Surrogate-model predictions

{"formula": "rutile IrO₂(100) deposited on cubic Cu₃NbS₄(110)", "xc": "ML-predicted r2SCAN+rVV10", "remark": "this method failed a lab check: work of separation", "work of separation [J/m²]": 1.66}
{"formula": "V(110) deposited on N-terminated Ta₂N(1̄21̄1)", "xc": "ML-predicted r2SCAN+rVV10", "remark": "this method has passed no lab check, and failed one on pairs that react", "work of separation [J/m²]": 4.73}
{"formula": "P63/m Ti3Se4(10-10) on Pa-3 MgTe2(110)", "xc": "ML-predicted r2SCAN+rVV10", "remark": "this method failed a lab check: work of separation", "work of separation [J/m²]": 1.23}
{"formula": "I-42d CuInTe2(110) on Pnnm PtO2(010)", "xc": "ML-predicted r2SCAN+rVV10", "work of separation [J/m²]": 1.44}
{"formula": "orthorhombic HfSi(110) deposited on β-In₂S₃(001)", "xc": "ML-predicted r2SCAN+rVV10", "remark": "this method failed a lab check: work of separation", "work of separation [J/m²]": 1.33}
{"formula": "Pmmn Cu3Al(001) on Pm-3n W(110)", "xc": "ML-predicted r2SCAN+rVV10", "work of separation [J/m²]": 4.08}
{"formula": "cubic Nb₃Sn(110) deposited on tetragonal RbAlF₄(001)", "xc": "ML-predicted r2SCAN+rVV10", "remark": "this method failed a lab check: work of separation", "work of separation [J/m²]": 0.21}
{"formula": "Pm-3m VTc(111) on R-3m RbNdO2(0001)", "xc": "ML-predicted r2SCAN+rVV10", "remark": "this method failed a lab check: work of separation", "work of separation [J/m²]": 0.61}
{"formula": "P-3m1 Ni2In3(0001) on Fm-3m Al(111)", "xc": "ML-predicted r2SCAN+rVV10", "work of separation [J/m²]": 1.67}
{"formula": "monoclinic AlNbO₄(201̄) deposited on monoclinic BiO₂(100)", "xc": "ML-predicted r2SCAN+rVV10", "work of separation [J/m²]": 1.13}
{"formula": "P4/nmm Ta2Se(001) on C2/m Ta2Te3(20-1)", "xc": "ML-predicted r2SCAN+rVV10", "work of separation [J/m²]": 0.35}
{"formula": "cubic LaNi₂(110) deposited on α-V₂C(010)", "xc": "ML-predicted r2SCAN+rVV10", "work of separation [J/m²]": 3.7}
{"formula": "cubic TaC(100) deposited on cubic InP(110)", "xc": "ML-predicted r2SCAN+rVV10", "remark": "this method failed a lab check: work of separation", "work of separation [J/m²]": 0.87}
{"formula": "Fm-3m PtIn2(111) on F-43m GaSb(111)B", "xc": "ML-predicted r2SCAN+rVV10", "remark": "this method failed a lab check: work of separation", "work of separation [J/m²]": 1.26}
{"formula": "monoclinic MoO₂(100) deposited on orthorhombic Ag₂SO₄(001)", "xc": "ML-predicted r2SCAN+rVV10", "remark": "this method failed a lab check: work of separation", "work of separation [J/m²]": 1.85}
{"formula": "fcc Ni(110) deposited on orthorhombic PtGe(001)", "xc": "ML-predicted r2SCAN+rVV10", "work of separation [J/m²]": 3.39}
{"formula": "Ta(110) deposited on β-gallia-structured Ga₂O₃(100)", "xc": "ML-predicted r2SCAN+rVV10", "remark": "this method failed a lab check: a work of adhesion's change between two substrates", "work of separation [J/m²]": 2.09}
{"formula": "Fm-3m Pt(111) on P6/mmm NdGa2(10-11)", "xc": "ML-predicted r2SCAN+rVV10", "work of separation [J/m²]": 3.94}
{"formula": "Al(001) on Sb2O3(100) (valentinite structure)", "xc": "ML-predicted r2SCAN+rVV10", "remark": "this method failed a lab check: a work of adhesion's change between two substrates", "work of separation [J/m²]": 0.27}
{"formula": "L12 NbIr₃(100) deposited on tetragonal Ga₂Te₅(101)", "xc": "ML-predicted r2SCAN+rVV10", "remark": "this method failed a lab check: work of separation", "work of separation [J/m²]": 3.17}
{"formula": "chalcopyrite MgGeAs₂(001) deposited on hexagonal YCuO₂(112̄0)", "xc": "ML-predicted r2SCAN+rVV10", "work of separation [J/m²]": 1.62}
{"formula": "tetragonal Hf₂Si(001) deposited on tetragonal Ba₂SnO₄(001)", "xc": "ML-predicted r2SCAN+rVV10", "remark": "this method failed a lab check: work of separation", "work of separation [J/m²]": 1.42}
{"formula": "fcc Cu(110) deposited on tetragonal KN₃(100)", "xc": "ML-predicted r2SCAN+rVV10", "remark": "this method failed a lab check: work of separation", "work of separation [J/m²]": 0.71}
{"formula": "L10 MnPt(110) deposited on orthorhombic Mo₂C(101)", "xc": "ML-predicted r2SCAN+rVV10", "work of separation [J/m²]": 3.67}